Predictions of a model fitted to DFT for possibly hypothetical materials (not simulated directly)

Calculations on a (100)-oriented MgCa2Si2O7 surface in C2/c, #15 with ML-r2SCAN yield an estimated gap at face of 4.57 eV.